Estimated by a model fitted to DFT

SrHg(100) (Pm-3m) on top of Nb2Se(001) (C2/m) by ML-estimated r2SCAN+rVV10 => work of separation 1.28 J/m2
Ti9Se2(010) (Pbam) on top of CaTiO3(010) (Pnma) by ML-estimated r2SCAN+rVV10 (remark: this method failed a lab check: work of separation) => work of separation 2 J/m2